{"formula": "amorphous B65Ca35 oxide", "xc": "ML-r2SCAN+rVV10", "remark": "a learned potential made the glass", "Young's modulus [GPa]": 62}
{"formula": "trigonal TlYMo2O8", "sg": "P-3m1", "xc": "ML-r2SCAN+U", "modulus of elasticity in shear [GPa]": 14.9}
{"formula": "amorphous Si64Hf36 oxynitride with 29% N", "xc": "ML-r2SCAN+rVV10", "remark": "a learned potential made the glass", "mass density (ρ) [g/cm3]": 5.13}
{"formula": "glassy Al2O3-P2O5 (48 mol% P2O5, balance Al2O3)", "xc": "ML-r2SCAN+rVV10", "remark": "a learned potential made the glass", "Young's modulus [GPa]": 76}
{"formula": "rhombohedral BiMg2AlO6", "sg": "R3", "xc": "ML-r2SCAN", "effective hole mass [m₀]": 4.4}
{"formula": "AlSb/In0.8125Ga0.1875As0.875Sb0.125 on InAs(110)", "xc": "ML-HSE06 + SOC", "remark": "this method failed a lab check", "band offset VBM(AlSb) − VBM(In0.8125Ga0.1875As0.875Sb0.125) [eV]": 0.12}
{"formula": "orthorhombic HoCo2Ga3(0 4 1)", "sg": "Cmcm", "xc": "ML-r2SCAN", "specific surface energy [J m⁻²]": 1.49}
{"formula": "cubic CeTh7O16", "sg": "Fm-3m", "xc": "ML-r2SCAN", "effective hole mass [m₀]": 1.95}
{"formula": "crystalline TiZnN2/amorphous ZrO2 interface", "xc": "ML-r2SCAN", "remark": "a learned potential made the glass", "unrelaxed work of separation [J m⁻²]": 2.46}
{"formula": "Y6MgRh5", "sg": "P-62m", "xc": "ML-r2SCAN", "estimated band gap E_g [eV]": 0.00}
{"formula": "glassy Se38Te29As25Sb8", "xc": "ML-r2SCAN with HSE06's shift", "remark": "a learned potential made the glass; this method failed a lab check", "estimated E_Tauc [eV]": 0.98}
{"formula": "Al3Au on amorphous ZrO2", "xc": "ML-r2SCAN", "remark": "a learned potential made the glass; this method failed a lab check", "WF_eff [eV]": 3.62}
{"formula": "monoclinic Na2MgNpSe4(0 0 1)", "sg": "P2/m", "xc": "ML-r2SCAN", "valence band maximum below the vacuum level [eV]": 3.50}
{"formula": "tetragonal LiCuBi2Se4", "sg": "I-4", "xc": "ML-r2SCAN+rVV10", "conduction-band effective mass [m₀]": 0.33}
{"formula": "AlWN3", "sg": "C2221", "xc": "ML-r2SCAN, without spin-orbit coupling, over all directions", "conduction-band effective mass [m₀]": 0.61}
{"formula": "CaMg2Sb2", "sg": "P-3m1", "case": "Sb on Mg's site, in the growth that favours it most", "xc": "ML-r2SCAN+rVV10 with HSE06 band edges", "remark": "further charges may be stable", "formation energy (E_F = E_g/2) [eV]": 1.74}